Surrogate-model predictions

Q: What does ML-predicted r²SCAN+rVV10 give for P-6m2 WC(10-10) on P21/c Bi2O3(010) (remark: this method failed a lab check: work of separation)?
A: The work of separation is 0.92 J/m².

Task: estimate the ML-predicted r²SCAN+rVV10 result for V (110) (Im-3m)/Cs2TeCl6 (111) (Fm-3m) (remark: this method failed a lab check: work of separation).
Answer: work of separation 2.19 J/m²

Q: What does ML-predicted r²SCAN+rVV10 give for WSi2 (001) (I4/mmm)/HfN (100) (Fm-3m)?
A: The work of separation is 3.05 J/m².

Task: estimate the ML-predicted r²SCAN+rVV10 result for Fm-3m AgBr(100) on Fm-3m LiF(100).
Answer: work of separation 0.3 J/m²

Task: estimate the ML-predicted r²SCAN+rVV10 result for SrCl2 (111) (Fm-3m)/YOF (0001) (R-3m).
Answer: work of separation 0.31 J/m²

Task: estimate the ML-predicted r²SCAN+rVV10 result for RuAl (110) in contact with SnO2 (100) (rutile type) (remark: this method failed a lab check: a work of adhesion's change between two substrates).
Answer: work of separation 2.87 J/m²

Q: What does ML-predicted r²SCAN+rVV10 give for TbZn (100) (Pm-3m)/HfO2 (100) (Pca21) (remark: this method failed a lab check: work of separation)?
A: The work of separation is 2.69 J/m².

Task: estimate the ML-predicted r²SCAN+rVV10 result for P-421c Pd4Se(001) on Pm-3m NbIr3(110).
Answer: work of separation 4.85 J/m²

Task: estimate the ML-predicted r²SCAN+rVV10 result for IrO2 (110) (P42/mnm)/Ba2PbO4 (001) (I4/mmm) (remark: this method failed a lab check: work of separation).
Answer: work of separation 0.98 J/m²

Task: estimate the ML-predicted r²SCAN+rVV10 result for Pt2B (0001) (P63/mmc)/CuSbS2 (001) (Pnma) (remark: this method failed a lab check: work of separation).
Answer: work of separation 1.71 J/m²

Q: What does ML-predicted r²SCAN+rVV10 give for P6/mmm LaZn5(11-21) on Pm-3m CsPbF3(100) (remark: this method failed a lab check: work of separation)?
A: The work of separation is 0.89 J/m².

Q: What does ML-predicted r²SCAN+rVV10 give for CaF2 (111) (Fm-3m)/GaSe (0001) (P-6m2)?
A: The work of separation is 0.32 J/m².